formula  symmetry  system  theory  γ_surf [J/m^2]
CuNiAg2RuPt4  C2  (001) surface  ML-r2SCAN  1.29